crystal, theory, remark, work of separation [J/m²]
bilayer InPtSe3, ML-r²SCAN+rVV10, this method failed a lab check, 0.368
double-layer HfNI, ML-r²SCAN+rVV10, this method failed a lab check, 0.277